Task: estimate the ML-r²SCAN+rVV10 result for trigonal RbNaPbCl6 (space group P312).
Answer: cell volume per atom 32.2 Å³/atom